A fitted model's guesses for known or invented materials

[ML-r2SCAN meta-GGA] Ti3Ga contact to ZnO (10-10): interface energy = -3.61 J/m²
[ML-r2SCAN meta-GGA] Er contact to Ga2AsSb (110): interface energy = -3.09 J/m²
[ML-r2SCAN meta-GGA] ZrB12 contact to CdTe (001): interface energy = 1.55 J/m²
[ML-r2SCAN meta-GGA] Ti2Ga on BAs(110): interface energy = 0.55 J/m²
[ML-r2SCAN meta-GGA] Ti2In5 contact to GaSb (110): interface energy = 0.72 J/m²
[ML-r2SCAN meta-GGA] Mo3Os contact to 6H-SiC (000-1): interface energy = 1.82 J/m²
[ML-r2SCAN meta-GGA] RhO2 contact to ZnS (001): interface energy = -0.07 J/m²
[ML-r2SCAN meta-GGA] AuSb2 contact to GaN (0001): interface energy = 1.49 J/m²
[ML-r2SCAN meta-GGA] Ti2Cu3 contact to AlP (001): interface energy = -0.01 J/m²
[ML-r2SCAN meta-GGA] PtSi contact to O-terminated diamond (111): interface energy = -4.16 J/m²
[ML-r2SCAN meta-GGA] HfRh3 contact to 3C-SiC (100): interface energy = 1.44 J/m²
[ML-r2SCAN meta-GGA] Yb3Si5 contact to c-BN (110): interface energy = 3.41 J/m²